| crystal | space group | theory | ε<sub>2</sub>^inter(1.25 eV) |
|---|---|---|---|
| CuBi<sub>2</sub>S<sub>3</sub> | Immm | ML-r2SCAN+rVV10 | 6.7 |
| Ni<sub>2</sub>ZnGe | Fm-3m | ML-r²SCAN | 3.60 |
| Sr<sub>8</sub>Ga<sub>3</sub>Fe<sub>4</sub>Si<sub>9</sub> | P-31m | ML-r²SCAN | 16.9 |
| Ca2AuIn8 | P4/mmm | ML-r²SCAN | 44.6 |
| Ni<sub>2</sub>Rh<sub>5</sub>B<sub>2</sub>Zn | P4/mbm | ML-r²SCAN | 37.1 |
| Ba<sub>2</sub>SrZn<sub>3</sub>Ge<sub>3</sub> | R3m | ML-r2SCAN+rVV10 | 15.9 |
| SrYAl2Zn3 | P4/mmm | ML-r²SCAN | 22.9 |
| ordered Ba<sub>0.25</sub>Sr<sub>0.75</sub>Zn | P4/mmm | ML-r²SCAN | 13.9 |
| SrPd<sub>2</sub>Mg<sub>3</sub> | P6/mmm | ML-r²SCAN | 17.9 |
| CaYMnGaIrRu | P-6m2 | ML-r²SCAN | 28.4 |
| Ba<sub>2</sub>CoIn | R3m | ML-r2SCAN+rVV10 | 20.6 |
| HfScHg2 | P4/mmm | ML-r²SCAN | 17.8 |